Estimated by a model fitted to DFT

When Sn(100) grown on CrB(111) is calculated with ML-estimated r2SCAN+rVV10, the interfacial work of separation is 1.9 J m-2. We ran ML-estimated r2SCAN+rVV10 on P-3m1 ZrTe2(0001) on Fm-3m CeO2(111) (remark: this method failed a lab check: work of separation) and found that its interfacial work of separation is 0.5 J m-2. When Y2C(0001) grown on YPtSb(110) is calculated with ML-estimated r2SCAN+rVV10 (remark: this method failed a lab check: work of separation), the interfacial work of separation is 2.3 J m-2. When Ta(110) on top of V-terminated cubic perovskite-type SrVO3(001) is calculated with ML-estimated r2SCAN+rVV10 (remark: this method has passed no lab check, and failed one on pairs that react), the interfacial work of separation is 3.6 J m-2. We ran ML-estimated r2SCAN+rVV10 on SiTe2(01-11) grown on tetragonal MoO2(101) and found that its interfacial work of separation is 1.1 J m-2. When K2Pt(111) grown on CaCrO4(110) is calculated with ML-estimated r2SCAN+rVV10, the interfacial work of separation is 0.5 J m-2. When Fm-3m NdTe(100) on I-4 Ni3P(100) is calculated with ML-estimated r2SCAN+rVV10, the interfacial work of separation is 2.3 J m-2. We ran ML-estimated r2SCAN+rVV10 on Ti2O(0001) grown on AlB2(10-11) and found that its interfacial work of separation is 4.8 J m-2. When TiC(100) grown on Nb2C(100) is calculated with ML-estimated r2SCAN+rVV10, the interfacial work of separation is 3.3 J m-2. When BeS(110) grown on Rb2PbCl6(111) is calculated with ML-estimated r2SCAN+rVV10, the interfacial work of separation is 0.2 J m-2. When rhombohedral MoS2(0001) grown on cubic CdS(111)B is calculated with ML-estimated r2SCAN+rVV10, the interfacial work of separation is 0.4 J m-2. We ran ML-estimated r2SCAN+rVV10 on P4/mmm FeNi(101) on P63mc GaN(11-20) (remark: this method failed a lab check: work of separation) and found that its interfacial work of separation is 2.4 J m-2. We ran ML-estimated r2SCAN+rVV10 on RbHgF3(100) grown on HfO2(001) [Pbca] and found that its interfacial work of separation is 1.8 J m-2. When AlTi4N3(0001) grown on Sn(101) is calculated with ML-estimated r2SCAN+rVV10, the interfacial work of separation is 3.5 J m-2. We ran ML-estimated r2SCAN+rVV10 on Pm-3m TmTl(110) on P21/c MoO2(100) and found that its interfacial work of separation is 2.5 J m-2. We ran ML-estimated r2SCAN+rVV10 on SiTe2(01-11) grown on NbP(001) and found that its interfacial work of separation is 3.2 J m-2.